These calculated values have been blurred a little, so none is exact

Q: What does approximate hybrid DFT (HSE06) give for the complex formed by an interstitial hydrogen atom and lithium replacing gallium in beta-gallia [C2/m]?
A: The complex binding energy (Li_Ga⁰ + H_i⁺ ⇌ (Li_Ga-H_i)⁺, isolated defects minus complex) is 0.51 eV.

Q: What does approximate hybrid DFT (HSE06) give for the complex formed by cadmium replacing indium and cadmium replacing indium in zinc-blende indium(III) phosphide [F-43m]?
A: The complex binding energy (Cd_In⁻ + Cd_In⁻ ⇌ (Cd_In-Cd_In)²⁻, isolated defects minus complex) is -0.24 eV.

Task: estimate the approximate hybrid DFT (HSE06) result for the complex formed by silicon replacing gallium and aluminum replacing gallium in IGZO [P2/m] (an ordered alloy).
Answer: complex binding energy (Al_Ga⁰ + Si_Ga⁺ ⇌ (Al_Ga-Si_Ga)⁺, isolated defects minus complex) 0.37 eV

Q: What does approximate hybrid DFT (HSE06) give for the complex formed by an interstitial fluorine atom and carbon replacing nitrogen in wurtzite gallium(III) nitride (remark: C_N–F_i(+1) can rearrange into a lower defect; the host may rearrange around C_N–F_i(+1); C_N–F_i can rearrange into a lower defect; the host may rearrange around C_N(+3); F_i can rearrange into a lower defect)?
A: The complex binding energy (E_F at the VBM, isolated defects minus complex) is 1.63 eV.

Q: What does approximate hybrid DFT (HSE06) give for the complex formed by gallium replacing aluminum and gallium replacing aluminum in corundum (aluminium oxide)?
A: The complex binding energy (neutral pair from neutral constituents, isolated defects minus complex) is 0.34 eV.

Task: estimate the approximate hybrid DFT (HSE06) result for W on Hf's site next to interstitial O in monoclinic HfO2 [P21/c] (remark: the host may rearrange around W_Hf–O_i(-4)).
Answer: complex binding energy (W_Hf⁻ + O_i²⁻ + e⁻ ⇌ (W_Hf-O_i)⁴⁻, isolated defects minus complex) 0.13 eV

Q: What does approximate hybrid DFT (HSE06) give for Ga on Zr's site next to Ti on Zr's site in monoclinic ZrO2 [P21/c] (remark: the host may rearrange around Ga_Zr–Ti_Zr(+1); the host may rearrange around Ga_Zr(+1))?
A: The complex binding energy (Ga_Zr⁺ + Ti_Zr⁰ ⇌ (Ga_Zr-Ti_Zr)⁺, isolated defects minus complex) is -0.04 eV.

Task: estimate the approximate hybrid DFT (HSE06) result for the complex formed by the cadmium vacancy and sodium replacing cadmium in zinc-blende cadmium telluride.
Answer: complex binding energy (E_F at the VBM, isolated defects minus complex) 0.91 eV

Task: estimate the approximate hybrid DFT (HSE06) result for the complex formed by magnesium replacing hafnium and lanthanum replacing zirconium in HZO [Pc] (an ordered alloy).
Answer: complex binding energy (La_Zr⁻ + Mg_Hf²⁻ ⇌ (La_Zr-Mg_Hf)³⁻, isolated defects minus complex) -0.08 eV

Q: What does approximate hybrid DFT (HSE06) give for the complex formed by the oxygen vacancy and the oxygen vacancy in α-quartz germanium oxide?
A: The complex binding energy (E_F at the CBM, isolated defects minus complex) is 0.32 eV.

Q: What does approximate hybrid DFT (HSE06) give for the complex formed by nitrogen replacing oxygen and aluminum replacing scandium in cubic scandium(III) oxide [Ia-3] (remark: the host may rearrange around Al_Sc–N_O(+3))?
A: The complex binding energy (Al_Sc⁰ + N_O³⁺ ⇌ (Al_Sc-N_O)³⁺, isolated defects minus complex) is 0.26 eV.

Task: estimate the approximate hybrid DFT (HSE06) result for the complex formed by the fluorine vacancy and the calcium vacancy in cubic calcium fluoride (remark: the host may rearrange around v_Ca(0)).
Answer: complex binding energy (neutral pair from neutral constituents, isolated defects minus complex) 7.65 eV